Estimates, from a fitted model

For each compound: ML-estimated characteristic Debye temperature [kelvin]; ML-estimated melting temperature [K]; ML-estimated volume per atom [Å³]
ZrMg₂In: 341, 1300, 21.5
TiCuNi₁.₈Ir₀.₂: 409, 1400, 12.22
La₀.₀₈Y₀.₉₂As: 338, 2600, 24.7
YAl₂.₉₂Si₀.₀₈: 458, 1500, 19.53
CsFeTe₂: 140, 1100, 36.7
Gd₄Al₄SiC₇: 476, 2100, 14.11
GeNiRu2: 356, 1600, 12.96
Ti₇Ni₃: 366, 1400, 15.05